Formula, Symmetry, Theory, Lowest plasmon [eV]
YScP, P-62m, ML-r²SCAN, 16.1